# Estimates from a network trained on simulations for possibly hypothetical materials

With ML-r2SCAN, we obtain for TmPt4Au [F-43m] a plasma frequency of 4.72 eV.

Calculations on PtFe3 [Fm-3m] with ML-r2SCAN yield a plasma frequency of 6.26 eV.

With ML-r2SCAN, we obtain for Cu3RhSr2Si4 [P-4m2] a plasma frequency of 5.00 eV.

Calculations on orthorhombic SnCu3S4 with ML-r2SCAN yield a plasma frequency of 2.38 eV.